Estimated by a model fitted to DFT

| formula | symmetry | case | functional | result |
|---|---|---|---|---|
| bixbyite Sc₂O₃ | - | complex formed by substitutional Nb on the Sc site and substitutional Ag on the Sc site | ML-predicted HSE06 hybrid DFT | Eb ((Ag_Sc–Nb_Sc)•• from Ag_Sc× + Nb_Sc••, energy cost of separating the pair) 0.32 eV |
| β-Ga2O3 | C2/m | Li on Ga's site next to interstitial vanadium (V, which isn't a vacancy) | surrogate HSE06 hybrid DFT | Eb ((Li_Ga–vanadiumᵢ)× from Li_Ga′′ + vanadiumᵢ••, energy cost of separating the pair) 2.56 eV |
| molybdenite (MoS₂) | P6₃/mmc, #194 | complex formed by substitutional Zn on the Mo site and substitutional Ta on the Mo site | estimated HSE06 hybrid DFT | Eb (neutral defects, energy cost of separating the pair) 0.33 eV |
| 4H-SiC | - | complex formed by Be in an interstitial position and substitutional S on the C site | ML-HSE06 hybrid DFT | Eb ((S_C–Beᵢ)•••• from S_C•• + Beᵢ••, energy cost of separating the pair) -1.9 eV |
| α-CaF₂ | - | complex formed by H in an interstitial position and substitutional Hf on the Ca site | ML-estimated HSE06 hybrid DFT | Eb (neutral defects, energy cost of separating the pair) 3.5 eV |
| hexagonal BN | - | complex formed by Cu in an interstitial position and substitutional W on the B site | surrogate HSE06 hybrid DFT | Eb ((W_B–Cuᵢ)′′ from W_B′ + Cuᵢ′, energy cost of separating the pair) 1.41 eV |
| argutite (GeO₂) | - | complex formed by H in an interstitial position and substitutional Cl on the O site | ML-HSE06 hybrid DFT | Eb ((Cl_O–Hᵢ)•• from Cl_O• + Hᵢ•, energy cost of separating the pair) -0.22 eV |
| MgO | - | complex formed by Fe in an interstitial position and O on the Mg site | surrogate HSE06 hybrid DFT | Eb ((O_Mg–Feᵢ)•• from O_Mg• + Feᵢ•, energy cost of separating the pair) 2.06 eV |
| beta-Si₃N₄ | P6₃/m, #176 | complex formed by substitutional Lu on the Si site and substitutional C on the Si site | estimated HSE06 hybrid DFT | Eb (neutral defects, energy cost of separating the pair) 1.51 eV |
| GaN | - | complex formed by substitutional W on the Ga site and substitutional Al on the Ga site | ML-predicted HSE06 hybrid DFT | Eb (neutral defects, energy cost of separating the pair) -0.01 eV |
| ZnO | - | complex formed by substitutional Zr on the Zn site and substitutional Cl on the O site | surrogate HSE06 hybrid DFT | Eb (Fermi level at the conduction band minimum, energy cost of separating the pair) -1.27 eV |
| alpha-Al2O3 | R-3c | Ti on Al's site next to interstitial Cu | ML-predicted HSE06 hybrid DFT | Eb ((Ti_Al–Cuᵢ)× from Ti_Al′ + Cuᵢ•, energy cost of separating the pair) 1.32 eV |
| AlN | - | complex formed by H in an interstitial position and C in an interstitial position | ML-estimated HSE06 hybrid DFT | Eb (Fermi level in the middle of the gap, energy cost of separating the pair) 1.79 eV |
| zinc-blende SiGe | F-43m | Mg on Ge's site next to interstitial H, an ordered alloy | estimated HSE06 hybrid DFT | Eb ((Mg_Ge–Hᵢ)• from Mg_Ge× + Hᵢ•, energy cost of separating the pair) 1.05 eV |
| sinoite (Si₂N₂O) | - | complex formed by substitutional Ga on the Si site and substitutional C on the N site | estimated HSE06 hybrid DFT | Eb ((C_N–Ga_Si)× from C_N× + Ga_Si×, energy cost of separating the pair) 0.64 eV |
| GaSb | - | complex formed by substitutional Se on the Sb site and substitutional F on the Sb site | ML-estimated HSE06 hybrid DFT | Eb ((F_Sb–Se_Sb)• from F_Sb× + Se_Sb•, energy cost of separating the pair) 0.44 eV |